A fitted model's guesses (not first-principles results):

## Co3LaTe4 in P-43m, #215, Co_i, in the growth that favours it most
ML-r2SCAN+rVV10 with HSE06 band edges results
remark: further charges may be stable
formation energy with Fermi level in mid gap: 1.26 eV

## Ca2PdSi2O8 in C2/m, at 300 K
ML-r2SCAN results
isotopically pure lattice thermal conductivity: 5.5 W/(m K)

## Pm-3m CsPbBr3(110) on Pm-3m KMgF3(100)
ML-r2SCAN+rVV10 results
remark: this method failed a lab check
work of separation: 0.31 J/m²

## amorphous Ta70Hf18La12 oxide
ML-r2SCAN+rVV10 results
remark: a learned potential made the glass
formation energy: -3.24 eV/atom

## amorphous SrO-doped SiO2 (21 mol% SrO)
ML-r2SCAN results
remark: a learned potential made the glass
static dielectric constant: 5.99

## Sc3Ga3H2O10 in P-1, #2
ML-r2SCAN results
formation energy: -2.62 eV/atom

## Eu in contact with AlGaN2(0001)
ML-r2SCAN with HSE06 band edges results
remark: this method failed a lab check
electron barrier: 0.67 eV

## amorphous As40Sn4S36Te20
an ML model of a learned potential results
density: 4.08 g/cm³

## Sr2LaTaN4(010) slab in Pmn2_1, #31, from the bulk band edges
ML-HSE06 results
ionization energy: 3.00 eV

## YCu2 in contact with GaSb(001)
ML-r2SCAN results
interface energy: -0.59 J/m²

## LiAgCu2I4(011) slab in I222, #23
ML-r2SCAN+D4 results
ionization energy: 5.62 eV

## Sc5Sn3 in contact with GaSb(001)
ML-r2SCAN results
interface energy: -0.23 J/m²

## orthorhombic BaSiN2(010)/orthorhombic K2S3(110), lattice match 2
ML-r2SCAN+rVV10 with HSE06 band edges results
valence offset (film less substrate): 1.17 eV

## Sr2Si2O7·2H2O in P-1
ML-r2SCAN results
static dielectric constant: 7.6

## Sc7Ta2HgN8(102) slab in P4/mmm, #123
ML-RPBE results
adsorption energy of CO by RPBE: -1.68 eV

## BeB2O4 in R-3, #148, vacancy-mediated beryllium self-diffusion, ion charge: 2, path: the easiest
ML-HSE06 on a learned potential's paths results
migration barrier: 1.68 eV